Within ML-r²SCAN, tetragonal Sr12TiAl3Ga6Au3 in P4/mmm is found to have an atomic volume of 29.3 Å³/atom.
Within ML-r²SCAN, SnP2 in Pa-3 is found to have an atomic volume of 21.0 Å³/atom.